1. Pt3Y2 (R-3): ML-r2SCAN r2SCAN plasma frequency 2.5 eV
2. Cr3Ge on Ga2AsP(001): ML-r2SCAN γ_int 1.7 J/m²
3. Ru2Al3Rh3 (P-4m2): ML-r2SCAN shear modulus 114 GPa
4. Cd2GeSe4 (I-4), temperature: 300: ML-r2SCAN+rVV10 isotopically pure average lattice thermal conductivity at 300 K (r2SCAN, BTE) 3 W/mK
5. NaCa14Ni11As10 (P-1): ML-r2SCAN bulk modulus 64 GPa
6. Er5Si3/Ga2AsSb(110) Schottky contact: ML-r2SCAN γ_int -0.6 J/m²
7. CaLa3Si3AsPt6 (P1), (010) surface: ML-r2SCAN+rVV10 WF 3.7 eV
8. Ge6AsIr5 (Pc): ML-r2SCAN bulk modulus 179 GPa
9. a-Si21.6La8.7Hf4.5O65.2: ML-r2SCAN+rVV10 (remark: a learned potential made the glass) gravimetric density 4.3 g/cm³
10. interface of Al0.75In0.25Sb with InSb0.125As0.875, (001) orientation, at the in-plane lattice constant of InAs: ML-HSE06 + spin-orbit coupling (remark: this method failed a lab check) VBO (In0.25Al0.75Sb − InAs0.875Sb0.125) 0.3 eV
11. single-layer GaS/Cr(100): ML-r2SCAN+rVV10 with HSE06 band edges (remark: this method failed a lab check) barrier height Φ_Bn 1.6 eV
12. Cu2MgTe2 (R-3m): ML-r2SCAN conduction-band effective mass 0.3 m₀
13. ZrV2O5 (Cmc2_1): ML-r2SCAN bulk modulus 183 GPa
14. ZrWN2 (P21/m), (001) surface: ML-r2SCAN WF 3.6 eV
15. amorphous Ge18S8Se74: an ML model of a learned potential specific mass 3.8 g/cm³
16. SrLuThB3N6 (P1): ML-r2SCAN ΔH_f -1.5 eV atom⁻¹
17. Cu3BSe4(110) (I-42m): ML-r2SCAN *COOH adsorption energy ΔE from r2SCAN -0.7 eV
18. MnGeO3 (manganese metagermanate) (R-3), (0001) surface plane: an ML model of the study of adsorption in HSE06+D4 (starting from r2SCAN's structures) E_ads of H2O (HSE06+D4) -0.9 eV
19. Ba2LaSbO6 (R3): ML-r2SCAN low-frequency dielectric constant 22
20. crystalline Ir3W in contact with a-HfO2: ML-r2SCAN (remark: a learned potential made the glass) unrelaxed W_ad 2.3 J/m²
21. amorphous Al76Sc13Nb11 oxide: ML-r2SCAN with HSE06's shift (remark: a learned potential made the glass; this method failed a lab check) estimated optical band gap (Tauc) 4.6 eV
22. Ca7LaTi6V2N16 (P4mm): ML-r2SCAN bulk modulus 139 GPa
23. Ca2Mg2As3 (C2/m), Mg vacancy hopping, ion charge: 3, path: the easiest: ML-r2SCAN on a learned potential's paths barrier height for migration 0.9 eV
24. BiZnAlSe4 (P4/nnc), (100) surface: ML-r2SCAN+rVV10 surface energy σ 0.3 J/m²